Surrogate-model predictions

layered hexagonal MgMoN₂(0001) on a monoclinic ScAl₃N₄(010) [wurtzite (11-20)] substrate was studied in ML-r2SCAN+rVV10, where its ideal work of separation equals 2.27 J m⁻².

pyrochlore Bi₂Ir₂O₇(100) on a body-centered cubic W(110) substrate was studied in ML-r2SCAN+rVV10, where its ideal work of separation equals 3.34 J m⁻².

Within ML-r2SCAN+rVV10, orthorhombic PtSi(101) on a cubic Mg₂Sn(111) substrate (remark: this method failed a lab check: work of separation) is found to have an ideal work of separation of 1.74 J m⁻².

Within ML-r2SCAN+rVV10, the Rh(001)/TaB(111) (CrB structure) interface (remark: this method has passed no lab check, and failed one on pairs that react) is found to have an ideal work of separation of 5.81 J m⁻².

Within ML-r2SCAN+rVV10, the Rh(001)/TiO₂(110) (brookite structure) interface (remark: this method failed a lab check: a work of adhesion's change between two substrates) is found to have an ideal work of separation of 1.59 J m⁻².

Pm-3m NdB6(111) on Pmmn Ag3Sn(100) was studied in ML-r2SCAN+rVV10, where its ideal work of separation equals 1.33 J m⁻².

Cmcm ZrGe2(010) on R-3m Y2C(10-14) was studied in ML-r2SCAN+rVV10, where its ideal work of separation equals 3 J m⁻².

the Ir(111)/CaO(110) (rock salt structure) interface was studied in ML-r2SCAN+rVV10 (remark: this method failed a lab check: a work of adhesion's change between two substrates), where its ideal work of separation equals 1.67 J m⁻².

A15 Nb₃Te(111) on a rhombohedral SbI₃(0001) substrate was studied in ML-r2SCAN+rVV10 (remark: this method failed a lab check: work of separation), where its ideal work of separation equals 1.56 J m⁻².

Within ML-r2SCAN+rVV10, FeB-type TiB(001) on a rhombohedral Y₂C(0001) substrate is found to have an ideal work of separation of 2.97 J m⁻².

tetragonal TiAl(110) on a tetragonal PbTiO₃(100) substrate was studied in ML-r2SCAN+rVV10 (remark: this method failed a lab check: work of separation), where its ideal work of separation equals 2.38 J m⁻².

D0a Cu₃Al(100) on an orthorhombic BaBr₂(101) substrate was studied in ML-r2SCAN+rVV10 (remark: this method failed a lab check: work of separation), where its ideal work of separation equals 0.36 J m⁻².